Surrogate-model predictions for possibly hypothetical materials (not simulated directly):

When CaGeB₂O₆ (C2/c) is calculated with ML-DFT-r2SCAN (remark: without LO-TO splitting), the highest-frequency Γ mode without LO–TO splitting is 1253 cm-1.